Approximate values from a learned model for known or invented materials.

- 72.2SiO2·24.7SrO·3.1Al2O3 glass: ML-HSE06 (remark: a learned potential made the glass) predicted E_g (with band tails) 5.44 eV
- Ge10As39Se35S16 glass: ML-HSE06 (remark: a learned potential made the glass) predicted E_g (without band tails) 2.24 eV
- amorphous Si46Hf40Sr14 oxynitride with 28% N: ML-HSE06 (remark: a learned potential made the glass) predicted E_g (with band tails) 4.15 eV
- 37.9Al2O3·62.1TiO2 glass: ML-r2SCAN (remark: a learned potential made the glass) predicted E_g (with band tails) 3.01 eV
- Ga5Si3Sb2Te90 glass: ML-HSE06 (remark: a learned potential made the glass) predicted E_g (without band tails) 1.17 eV
- 86.2SiO2·10.5La2O3·3.3SrO glass: ML-HSE06 (remark: a learned potential made the glass) predicted E_g (with band tails) 5.79 eV
- As17Sb11Se72 glass: ML-HSE06 (remark: a learned potential made the glass) predicted E_g (without band tails) 1.85 eV
- 55.6Bi2O3·29.6Y2O3·14.8MgO glass: ML-r2SCAN (remark: a learned potential made the glass) predicted E_g (with band tails) 2.62 eV
- 74.2SiO2·18.2Al2O3·7.5Sc2O3 glass: ML-r2SCAN (remark: a learned potential made the glass) predicted E_g (with band tails) 4.35 eV
- amorphous S51Ti26Al23 oxide: ML-HSE06 (remark: a learned potential made the glass) predicted E_g (with band tails) 4.18 eV
- As40Sb17Se43 glass: ML-HSE06 (remark: a learned potential made the glass) predicted E_g (without band tails) 1.85 eV
- 76TeO2·24SrO glass: ML-HSE06 (remark: a learned potential made the glass) predicted E_g (with band tails) 3.54 eV